Estimated by a model fitted to DFT

- cubic GaAs, nearest-neighbor Al_Ga–V_As pair: ML-hybrid DFT (HSE06) binding energy (positive if they attract) (Al_Ga(0) + v_As(-1) → Al_Ga–v_As(-1)) 0.11 eV
- Ge-I, nearest-neighbor Ga_Ge–Oᵢ pair: ML-predicted hybrid DFT (HSE06) binding energy (positive if they attract) (Ga_Ge(-1) + O_i(0) → Ga_Ge–O_i(-1)) 0.12 eV